{"formula": "Ra6CuH8", "sg": "Fm-3m", "xc": "ML-DFT-r2SCAN", "net magnetization [μB/atom]": 0.001}